Machine-learning estimates, not calculations

ML-estimated r2SCAN+rVV10 run on cubic RuGe(100)/trirutile ZnSb₂O₆(100) stack finished: work of separation W_sep = 1.8 J m-2
ML-estimated r2SCAN+rVV10 run on tetragonal VNi₃(112)/orthorhombic ZrPtGe(001) stack finished: work of separation W_sep = 3.9 J m-2
ML-estimated r2SCAN+rVV10 run on FeB-type ZrGe(010)/hexagonal Mg(0001) stack finished: work of separation W_sep = 1.7 J m-2
ML-estimated r2SCAN+rVV10 run on cubic MgPd(111)/cubic ZnSe(111)A stack (remark: this method failed a lab check: work of separation) finished: work of separation W_sep = 1.3 J m-2
ML-estimated r2SCAN+rVV10 run on trigonal Li₂ZrF₆(101̄1)/monoclinic Y₂GeO₅(201̄) stack finished: work of separation W_sep = 1.3 J m-2
ML-estimated r2SCAN+rVV10 run on Fd-3m LiGa(100) on P3121 IrGe4(10-11) finished: work of separation W_sep = 1.7 J m-2
ML-estimated r2SCAN+rVV10 run on I-42m Ag2BaGeS4(100) on P21/c GeS2(001) finished: work of separation W_sep = 0.2 J m-2
ML-estimated r2SCAN+rVV10 run on Fm-3m Co2MnSi(110) on Fm-3m NbN(100) finished: work of separation W_sep = 2.7 J m-2
ML-estimated r2SCAN+rVV10 run on tetragonal PdHg(101)/orthorhombic CrB(021) stack finished: work of separation W_sep = 3.1 J m-2
ML-estimated r2SCAN+rVV10 run on orthorhombic IrGe(001)/bcc Na(110) stack finished: work of separation W_sep = 1.6 J m-2
ML-estimated r2SCAN+rVV10 run on cubic Rb₂PtCl₆(110)/orthorhombic Sr₂Ta₂O₇(010) stack finished: work of separation W_sep = 0.2 J m-2
ML-estimated r2SCAN+rVV10 run on P6/mmm AlB2(10-11) on P-3m1 Ge2Sb2Te5(0001) (remark: this method failed a lab check: work of separation) finished: work of separation W_sep = 0.4 J m-2
ML-estimated r2SCAN+rVV10 run on tetragonal PdHg(101)/zircon-type HfSiO₄(110) stack (remark: this method failed a lab check: work of separation) finished: work of separation W_sep = 0.5 J m-2
ML-estimated r2SCAN+rVV10 run on cubic DyH₂(111)/tetragonal Nb₅Te₄(110) stack finished: work of separation W_sep = 1.2 J m-2
ML-estimated r2SCAN+rVV10 run on fcc Au(111)/hexagonal NdGa₂(0001) stack finished: work of separation W_sep = 2.8 J m-2
ML-estimated r2SCAN+rVV10 run on monoclinic Ti₈Se₃(201̄)/hexagonal PtSn(101̄0) stack finished: work of separation W_sep = 3.4 J m-2